Rough figures, taken from calculations and perturbed at random.

When H as an interstitial at the interface of Ge on Si0.25Ge0.75(001) (1.59×10¹⁴ per cm²) (remark: the alloy is an ordered stand-in) is treated with approximate r²SCAN, the E_seg (from bulk Ge) is about -0.02 eV.
For interstitial lithium at the interface of Si₀.₅Ge₀.₅ grown on (110)-oriented silicon (1.19×10¹⁴ cm⁻²) (remark: the alloy is an ordered stand-in), we find the approximate HSE bulk-to-interface segregation energy ΔE_seg (Si₀.₅Ge₀.₅ bulk reference) to be about 0.0 eV.
Entry for Be in place of Ge or Si at the interface of Ge on Si(001) (1.69×10¹⁴ per cm²): approximate r²SCAN E_seg (from bulk Si) = about -1.13 eV.
For substitutional N on the Sb site at the InAs/GaSb(001) interface (0.66×10¹⁴ cm⁻²), approximate r²SCAN gives the bulk-to-interface segregation energy ΔE_seg (GaSb bulk reference) as -0.29 eV.
The approximate HSE prediction for the bulk-to-interface segregation energy ΔE_seg (Si₀.₇₅Ge₀.₂₅ bulk reference) of the Si/Si₀.₇₅Ge₀.₂₅(001) heterostructure with Sn replacing an interfacial Ge or Si atom (1.66×10¹⁴ cm⁻²) (remark: the alloy is an ordered stand-in) is about 0.02 eV.
For the E_seg (from bulk Si) for interstitial lithium at the interface of Si₀.₅Ge₀.₅ grown on (110)-oriented silicon (1.19×10¹⁴ cm⁻²) (remark: the alloy is an ordered stand-in), the approximate r²SCAN value is -0.04 eV.
The E_seg (from bulk Si) that approximate r²SCAN assigns to the Ge/Si(110) heterojunction with N on an interfacial Ge or Si site (1.59×10¹⁴ cm⁻²) (remark: another sort of site lies lower) is about -0.24 eV.
Based on approximate r²SCAN, the bulk-to-interface segregation energy ΔE_seg (Si₀.₅Ge₀.₅ bulk reference) for S in place of Ge or Si at the interface of Si0.5Ge0.5 on Si(001) (1.69×10¹⁴ per cm²) (remark: the alloy is an ordered stand-in) is estimated at about -0.06 eV.
When Ge on (001)-oriented Si₀.₂₅Ge₀.₇₅ with Tl occupying Ge or Si lattice sites at the interface (0.79×10¹⁴ cm⁻²) (remark: the alloy is an ordered stand-in) is treated with approximate r²SCAN, the bulk-to-interface segregation energy ΔE_seg (Si₀.₂₅Ge₀.₇₅ bulk reference) is -0.04 eV.
Estimated E_seg (from bulk Ge) for S substituting for Ge at the interface between GaAs and the Ge(001) substrate (1.55×10¹⁴ cm⁻²) (approximate HSE): -0.74 eV.
The predicted E_seg (from bulk Si) for Cl_i at the Ge/Si(110) heterointerface (1.59×10¹⁴ cm⁻²) (remark: another sort of site lies lower), using approximate HSE, is about -0.1 eV.
